compound & theory & electron barrier height [eV] \\
\hline
Li(110) in contact with BaO(110) & ML-r²SCAN+rVV10 with HSE06 band edges & 0.00 \\
K(110) in contact with anatase-type TiO2(101) & ML-r²SCAN+rVV10 with HSE06 band edges & -0.04 \\
Sn(100) on KCl(110) (rock salt structure) & ML-r²SCAN+rVV10 with HSE06 band edges & 2.94 \\
Cu3Au(111) in contact with β-gallia-type Ga2O3(100) & ML-r²SCAN+rVV10 with HSE06 band edges & 0.70 \\
CuAu(101) in contact with MgF2(110) & ML-r²SCAN+rVV10 with HSE06 band edges & 3.19 \\
Rh(001) in contact with LiGaO2(100) & ML-r²SCAN+rVV10 with HSE06 band edges & 1.98 \\
Fe(110) in contact with LiF(001) & ML-r²SCAN+rVV10 with HSE06 band edges & 5.75 \\
Pt(111) on TiO2(101) (anatase structure) & ML-r²SCAN+rVV10 with HSE06 band edges & 0.58 \\
TiN(001) in contact with SrSnO3(001) & ML-r²SCAN+rVV10 with HSE06 band edges & -0.15 \\
Na(110) in contact with diamond-type C(110) & ML-r²SCAN+rVV10 with HSE06 band edges & 3.79 \\
Fe(110) on CaF2(111) (fluorite structure) & ML-r²SCAN+rVV10 with HSE06 band edges & 3.43 \\
Hf(0001) on CaWO4(001) (scheelite structure) & ML-r²SCAN+rVV10 with HSE06 band edges & 1.00 \\
Ba(110) on GaN(11−20) (wurtzite structure) & ML-r²SCAN+rVV10 with HSE06 band edges & 0.92 \\
Hf(0001) in contact with CaMoO4(112) & ML-r²SCAN+rVV10 with HSE06 band edges & 0.55 \\
Al(111) on TeO2(101) (paratellurite structure) & ML-r²SCAN+rVV10 with HSE06 band edges & 1.50 \\
Os(0001) in contact with TiO2-terminated SrTiO3(001) & ML-r²SCAN+rVV10 with HSE06 band edges & 0.44 \\
Pb(111) in contact with WO3(001) & ML-r²SCAN+rVV10 with HSE06 band edges & 0.28 \\
Fe(110) in contact with CaO(110) & ML-r²SCAN+rVV10 with HSE06 band edges & 1.79 \\
Co(0001) on HfO2(−111) (baddeleyite structure) & ML-r²SCAN+rVV10 with HSE06 band edges & 2.09 \\
Cu(001) on SiO2(111) (α-cristobalite structure) & ML-r²SCAN+rVV10 with HSE06 band edges & 4.51 \\
Ca(111) on YAlO3(100) (orthorhombic perovskite structure) & ML-r²SCAN+rVV10 with HSE06 band edges & 2.23 \\
K(110) in contact with BaSO4(001) & ML-r²SCAN+rVV10 with HSE06 band edges & 1.98 \\
Ag(001) in contact with NaCl(110) & ML-r²SCAN+rVV10 with HSE06 band edges & 2.62 \\
Rh(001) in contact with Li2CO3(001) & ML-r²SCAN+rVV10 with HSE06 band edges & 4.19 \\